ML-r²SCAN with HSE06 band edges predicts that N on O's site in LiNbO3 (R3c) (in the growth that favours it most) (remark: further charges may be stable) has a formation energy with Fermi level in mid gap of 2.26 eV.